ML estimates for materials that may not exist.

ML-DFT-HSE06 run on GdNbO4 (gadolinium niobate) (P2/c), Gd(i) defect (remark: further charges may be stable) finished: trap level Et − Ev (-/0) = 4.58 eV
ML-r2SCAN with HSE06 band edges run on Sr9V6S16O8 (P-1), O(i) defect (remark: further charges may be stable) finished: trap level Et − Ev (-/0) = 1.57 eV
ML-r2SCAN+rVV10 with HSE06 band edges run on Ga4Sb3As (I-42m), Fe(Ga) defect (remark: further charges may be stable) finished: trap level Et − Ev (-/0) = 0.26 eV
ML-r2SCAN with HSE06 band edges run on Mg2GeO4 (Imma), Sb on Ge's site (remark: further charges may be stable) finished: trap level Et − Ev (-/0) = 4.36 eV
ML-r2SCAN with HSE06 band edges run on Cs2Hf3TiSn6Pt4 (R-3m), V(Sn) defect (remark: further charges may be stable) finished: trap level Et − Ev (-/0) = 0.41 eV
ML-DFT-HSE06 run on Ag2InAlSe4 (I-4), Sn(In) defect (remark: further charges may be stable) finished: trap level Et − Ev (-/0) = 1.60 eV
ML-r2SCAN with HSE06 band edges run on AgAsTeO6 (P-31c), Sn(As) defect (remark: further charges may be stable) finished: trap level Et − Ev (-/0) = 0.62 eV
ML-r2SCAN with HSE06 band edges run on orthorhombic perovskite praseodymium indate, Mg(In) defect (remark: further charges may be stable; 4f levels left out) finished: trap level Et − Ev (-/0) = 0.61 eV
ML-r2SCAN with HSE06 band edges run on BaInTiF6 (P3m1), V(F) defect (remark: further charges may be stable) finished: trap level Et − Ev (-/0) = 2.58 eV
ML-DFT-HSE06 run on C9H7BrO2 (P1), Cl(O) defect (remark: further charges may be stable) finished: trap level Et − Ev (-/0) = 3.89 eV
ML-DFT-HSE06 run on Sr2BaSb2 (Ibam), Cr(Ba) defect (remark: further charges may be stable) finished: trap level Et − Ev (-/0) = 0.58 eV
ML-r2SCAN with HSE06 band edges run on Ba7Zr(BO3)6 (R-3), C on O's site (remark: further charges may be stable) finished: trap level Et − Ev (-/0) = 2.90 eV
ML-DFT-HSE06 run on C8H5BF3IO4 (P-1), Si(B) defect (remark: further charges may be stable) finished: trap level Et − Ev (-/0) = 3.17 eV
ML-DFT-HSE06 run on Ag2Al2TeSe3 (C2), Mn on Al's site (remark: further charges may be stable) finished: trap level Et − Ev (-/0) = 0.36 eV
ML-DD-RSH-CAM run on Mg2SiS4 (Pnma), N(S) defect (remark: further charges may be stable) finished: trap level Et − Ev (-/0) = 1.23 eV
ML-DFT-HSE06 run on Y2(CN2)3 (yttrium carbodiimide) (R-3c), Mg(Y) defect (remark: further charges may be stable) finished: trap level Et − Ev (-/0) = 0.71 eV
ML-DD-RSH-CAM run on SrB2Se4 (Cccm), B(i) defect (remark: further charges may be stable) finished: trap level Et − Ev (-/0) = 2.41 eV
ML-r2SCAN with HSE06 band edges run on GeSi3O8 (P3221), vanadium dopant on a Ge site (remark: further charges may be stable) finished: trap level Et − Ev (-/0) = 5.19 eV
ML-r2SCAN+rVV10 with HSE06 band edges run on chalcopyrite silver aluminum telluride, Te(Al) defect (remark: further charges may be stable) finished: trap level Et − Ev (-/0) = 0.96 eV
ML-r2SCAN with HSE06 band edges run on Zn4MoO7 (R3), Mo(Zn) defect (remark: further charges may be stable) finished: trap level Et − Ev (-/0) = 3.36 eV
ML-r2SCAN+rVV10 with HSE06 band edges run on Ag2CdGeTeSe3 (Cm), O on Te's site (remark: further charges may be stable) finished: trap level Et − Ev (-/0) = 0.86 eV
ML-DFT-HSE06 run on Sr2CdO4 (I41/a), V(Sr) defect (remark: further charges may be stable) finished: trap level Et − Ev (-/0) = 0.80 eV
ML-r2SCAN with HSE06 band edges run on Na3BP2 (P21/c), Si(B) defect (remark: further charges may be stable) finished: trap level Et − Ev (-/0) = 1.51 eV
ML-DD-RSH-CAM run on Rb3TlF4 (Pm-3m), F vacancy (remark: further charges may be stable) finished: trap level Et − Ev (-/0) = 6.00 eV
ML-r2SCAN with HSE06 band edges run on ZnLa2O4 (Pnma), Zn(La) defect (remark: further charges may be stable) finished: trap level Et − Ev (-/0) = 1.21 eV
ML-DFT-HSE06 run on AgCuHgSiSe4 (I-4), As on Se's site (remark: further charges may be stable) finished: trap level Et − Ev (-/0) = 0.51 eV
ML-DFT-HSE06 run on Ca2MgO3 (P-3m1), Li(Mg) defect (remark: further charges may be stable) finished: trap level Et − Ev (-/0) = 0.54 eV
ML-r2SCAN with HSE06 band edges run on SrY2O4 (strontium yttrium oxide) (Fd-3m), N(O) defect (remark: further charges may be stable) finished: trap level Et − Ev (-/0) = 2.32 eV
ML-r2SCAN+rVV10 with HSE06 band edges run on BaNaSb (P63/mmc), Na(Ba) defect (remark: further charges may be stable) finished: trap level Et − Ev (-/0) = 0.01 eV
ML-r2SCAN with HSE06 band edges run on KErO2 (R-3m), N on O's site (remark: further charges may be stable; 4f levels left out) finished: trap level Et − Ev (-/0) = 2.52 eV
ML-DFT-HSE06 run on CaZn(PO4)F (C2/c), P vacancy (remark: further charges may be stable) finished: trap level Et − Ev (-/0) = 2.90 eV
ML-DFT-HSE06 run on BaCrHfO6 (P-421m), Ba(Cr) defect (remark: further charges may be stable) finished: trap level Et − Ev (-/0) = 1.42 eV